Properties predicted by machine learning for real and hypothetical materials.

| formula | space group | functional | predicted energy gap [eV] |
|---|---|---|---|
| bismuth chloride | C2/m, monoclinic | ML-r2SCAN+rVV10 | 3.73 |
| Ir2Si3 | Cmc21, orthorhombic | ML-DFT (r2SCAN) | 0.00 |
| HfScY2La3SrO12 | P21, monoclinic | ML-DFT (r2SCAN) | 4.84 |
| La2O | P6222, hexagonal | ML-DFT (r2SCAN) | 0.00 |
| LaCl2F | I4/m, tetragonal | ML-r2SCAN+rVV10 | 4.68 |
| TaTiMoIr2Ru2Au | Pmmm | ML-DFT (r2SCAN) | 0.00 |
| MnCu6Ga | P-6m2 | ML-DFT (r2SCAN) | 0.00 |
| C20H14I2N4O2 | P-1, triclinic | ML-r2SCAN+rVV10 | 2.46 |